# Output of a DFT surrogate for possibly hypothetical materials

When the iron aluminum germanide FeAlGe₂ [R3̄m] is calculated with ML-DFT (r2SCAN) (remark: without LO-TO splitting), the maximum zone-center phonon frequency (no LO-TO splitting) is 336 cm-1.